Estimates for ideal, clean interfaces

1. Ag (111) in contact with CrB-structured YSi (111): surrogate r²SCAN+rVV10 (remark: this method has passed no lab check, and failed one on pairs that react) work of separation 1.7 J/m²
2. cubic ScPd3 (111)/rhombohedral Sr3V2O8 (0001) stack: surrogate r²SCAN+rVV10 (remark: this method failed a lab check: work of separation) work of separation 1.3 J/m²
3. cubic LiZn (111)/orthorhombic Cu3Al (100) stack: surrogate r²SCAN+rVV10 work of separation 1.9 J/m²
4. Cmcm YGe(111) on I4/m Ti5Se4(110): surrogate r²SCAN+rVV10 work of separation 1.1 J/m²
5. Cmcm BaPd(010) on Pmmn Cu3Sn(001): surrogate r²SCAN+rVV10 work of separation 1.2 J/m²
6. tetragonal NbGa3 (001)/cubic HfW2 (100) stack: surrogate r²SCAN+rVV10 work of separation 4.5 J/m²
7. tetragonal Ir3Si (001)/cubic MgTe2 (100) stack: surrogate r²SCAN+rVV10 (remark: this method failed a lab check: work of separation) work of separation 2.1 J/m²
8. cubic LiGa (100)/cubic DyNiSb (100) stack: surrogate r²SCAN+rVV10 (remark: this method failed a lab check: work of separation) work of separation 2 J/m²
9. P63/mcm Zr5Al3C(10-10) on Fm-3m CsF(100): surrogate r²SCAN+rVV10 (remark: this method failed a lab check: work of separation) work of separation 0.7 J/m²
10. cubic NdPt2 (111)/cubic TiIr3 (111) stack: surrogate r²SCAN+rVV10 work of separation 4.1 J/m²
11. orthorhombic SrSnO3 (010)/cubic Cs2TeBr6 (100) stack: surrogate r²SCAN+rVV10 work of separation 0.3 J/m²
12. cubic HfB12 (100)/tetragonal NbIr (100) stack: surrogate r²SCAN+rVV10 work of separation 5.3 J/m²
13. I41/amd Sn(100) on Pm-3m Sc3InN(110): surrogate r²SCAN+rVV10 work of separation 2 J/m²
14. cubic Na (110)/orthorhombic BaI2 (100) stack: surrogate r²SCAN+rVV10 (remark: this method failed a lab check: work of separation) work of separation 0.3 J/m²
15. cubic MgCu2 (111)/tetragonal MnF2 (100) stack: surrogate r²SCAN+rVV10 (remark: this method failed a lab check: work of separation) work of separation 1.3 J/m²
16. cubic Ir2P (110)/cubic HoS (100) stack: surrogate r²SCAN+rVV10 work of separation 2.5 J/m²
17. Ni (111) in contact with B-terminated aluminium diboride-structured ScB2 (11−21): surrogate r²SCAN+rVV10 (remark: this method has passed no lab check, and failed one on pairs that react) work of separation 5 J/m²
18. cubic TiRu (111)/GaSe (0001) [P-6m2] stack: surrogate r²SCAN+rVV10 (remark: this method failed a lab check: work of separation) work of separation 1.5 J/m²
19. cubic Pd (111)/monoclinic CoGe (110) stack: surrogate r²SCAN+rVV10 work of separation 3.6 J/m²
20. Ca(001) on KMgF3(110) (cubic perovskite structure): surrogate r²SCAN+rVV10 (remark: this method failed a lab check: a work of adhesion's change between two substrates) work of separation 0.6 J/m²
21. P63/mcm Zr5Si3(10-11) on R-3m Ba3V2O8(01-12): surrogate r²SCAN+rVV10 (remark: this method failed a lab check: work of separation) work of separation 1.4 J/m²
22. monoclinic Al2O3 (100)/orthorhombic KNbO3 (100) stack: surrogate r²SCAN+rVV10 work of separation 0.7 J/m²
23. hexagonal Ta4AlC3 (0001)/rhombohedral Ba3Nb2O8 (01-12) stack: surrogate r²SCAN+rVV10 (remark: this method failed a lab check: work of separation) work of separation 1.2 J/m²
24. orthorhombic SrNbO3 (010)/cubic NaCl (100) stack: surrogate r²SCAN+rVV10 (remark: this method failed a lab check: work of separation) work of separation 1.1 J/m²
25. monoclinic Sr2Ru3O10 (100)/orthorhombic AgCd2GaS4 (110) stack: surrogate r²SCAN+rVV10 (remark: this method failed a lab check: work of separation) work of separation 0.5 J/m²
26. hexagonal YCu5 (0001)/tetragonal FePt (001) stack: surrogate r²SCAN+rVV10 work of separation 3.8 J/m²
27. P-3m1 PdTe2(0001) on Pm-3n Mo3Ga(111): surrogate r²SCAN+rVV10 work of separation 3 J/m²
28. orthorhombic SrNbO3 (010)/tetragonal Pb2ZrTiO6 (100) [perovskite (110)] stack: surrogate r²SCAN+rVV10 (remark: this method failed a lab check: work of separation) work of separation 1.9 J/m²
29. Fd-3m ZrMo2(110) on Pm-3m LaZn(110): surrogate r²SCAN+rVV10 work of separation 3.1 J/m²
30. tetragonal W5Si3 (110)/tetragonal MoO2 (100) stack: surrogate r²SCAN+rVV10 work of separation 2.3 J/m²
31. Cu (111) in contact with C40-structured VSi2 (11−21): surrogate r²SCAN+rVV10 (remark: this method has passed no lab check, and failed one on pairs that react) work of separation 3.2 J/m²
32. Pm-3m MgAg(111) on Cmcm Nb2B3(111): surrogate r²SCAN+rVV10 work of separation 2.4 J/m²